{"compound": "Ti3GeC2 on GaN(000-1)", "method": "ML-DFT (r2SCAN)", "interfacial energy [J/m²]": -0.8}
{"compound": "Au5Sn on ZnO(0001)", "method": "ML-DFT (r2SCAN)", "interfacial energy [J/m²]": 0.5}